{"formula": "BaIn2RuPt2I2Br12", "sg": "R3", "xc": "ML-r2SCAN+rVV10 shifted to the HSE06 gap", "c-axis refractive index at 589 nm": 2.55}
{"formula": "LiCu2NbSe4", "sg": "Ama2", "xc": "ML-r2SCAN+rVV10 shifted to the HSE06 gap", "c-axis refractive index at 589 nm": 2.85}
{"formula": "ThPN3", "sg": "Cmcm", "xc": "ML-r2SCAN shifted to the HSE06 gap", "c-axis refractive index at 589 nm": 2.41}
{"formula": "Rb3Na6As11SeS17", "sg": "I-42m", "xc": "ML-r2SCAN+rVV10 shifted to the HSE06 gap", "c-axis refractive index at 589 nm": 2.51}
{"formula": "DyBiSe3", "sg": "Cmcm", "xc": "ML-r2SCAN+rVV10 shifted to the HSE06 gap", "c-axis refractive index at 589 nm": 4.03}
{"formula": "SnGeSi2", "sg": "I-42d", "xc": "ML-r2SCAN shifted to the HSE06 gap", "c-axis refractive index at 589 nm": 4.58}
{"formula": "Ca14ZnVO16", "sg": "Pmmm", "xc": "ML-r2SCAN+U shifted to the HSE06 gap", "c-axis refractive index at 589 nm": 1.89}
{"formula": "RaGe2Sb6", "sg": "P-31m", "xc": "ML-r2SCAN+rVV10 shifted to the HSE06 gap", "c-axis refractive index at 589 nm": 4.37}